To the reader: each result here is what a machine-learned model estimates the named functional would give, not a calculation or measurement. Some random noise has been added.

The surrogate r2SCAN meta-GGA number for the energy of segregation (dopant at the optimal interface site minus dopant in the semiconductor) of the Ti interstitial at the interface of ScIr on Si(110) (remark: an idealized interface) is -1.15 eV.
Entry for the W(110)/Ta-terminated TaN(0001) (tungsten carbide type) stack with Cr at an areal density of 7.2 nm^-2 between the layers (remark: this method has passed no lab check, and failed one on pairs that react): surrogate r2SCAN+rVV10 relaxed work of adhesion = about 4.44 J m-2.
Surrogate r2SCAN meta-GGA puts the energy of segregation (dopant at the optimal interface site minus dopant in the semiconductor) for an interface between RhSi and Ge(110) containing one C atom in an interstitial position (remark: an idealized interface) at about -2.0 eV.
According to surrogate HSE06 hybrid DFT, the binding energy (neutral defects, isolated defects minus complex) for a Pt substitutional neighboring a Ta interstitial defect in Ge (germanium) equals about 2.14 eV.
Method: surrogate r2SCAN+rVV10; property: relaxed work of adhesion; structure: Cd(0001) on B-terminated aluminium diboride-type AlB2(0001) with O at 3.7 atoms per nm² trapped beneath the film (remark: this method has passed no lab check, and failed one on pairs that react); value: 0.8 J m-2.
Note that the surrogate r2SCAN meta-GGA best-site segregation energy (interface minus semiconductor interior) for Ta at an interstitial site at the plane of contact between Cu and Si(110) (remark: an idealized interface) is about -1.7 eV.
Based on surrogate HSE06 hybrid DFT, the pairing energy (neutral pair from neutral constituents, isolated defects minus complex) for a defect pair of interstitial O and interstitial Cr (O_i–Cr_i) in Si is estimated at 0.5 eV.
Our surrogate HSE06 hybrid DFT estimate of the association energy for neutral pair from neutral constituents (positive = bound) for a pair made of an Au-for-B substitution and a vanadium interstitial defect in h-BN is 6.53 eV.
Next is a dopant-vacancy complex of composition SeNV in α-germanium, where surrogate HSE06 hybrid DFT puts the total association energy (energy released when the vacancy and all dopants come together, all species neutral) at about 4.1 eV.
The surrogate HSE06 hybrid DFT value of the interstitial-to-cluster binding energy for an interstitial Hf atom attached to a vacancy with one N on neighbouring lattice sites in diamond cubic Si (Fd$\bar{3}$m) (remark: all defects neutral) is 4.2 eV.
